# Predictions of a model fitted to DFT for known or invented materials

Task: estimate the ML-r²SCAN+U result for Zn12SnGe5O24 in P1.
Answer: predicted bandgap 2.32 eV

Q: What does ML-r2SCAN meta-GGA give for Sr5Zn2Sn in I4/mcm?
A: The predicted bandgap is 0.00 eV.

Q: What does ML-r2SCAN meta-GGA give for AcCuO2 in R-3m?
A: The predicted bandgap is 2.67 eV.

Task: estimate the ML-r2SCAN meta-GGA result for Zn2RhPt in Pmmm.
Answer: predicted bandgap 0.00 eV